LuCuO3 [Pnma], (010) surface by ML-r²SCAN+U => E_surf 1.45 J m⁻²
Th3Ga8Sn2B4O28(001) surface [No. 62], from the bulk band edges by ML-hybrid DFT (HSE06) => ionization energy 7.96 eV
Zn2Te2AsP3 [C2], P vacancy by ML-hybrid DFT (HSE06) (remark: further charges may be stable) => donor level (+1/0) above Ev 0.46 eV
Mg3SiPN5 [Pna21], (110) surface by ML-r²SCAN+rVV10 => ionization energy 4.09 eV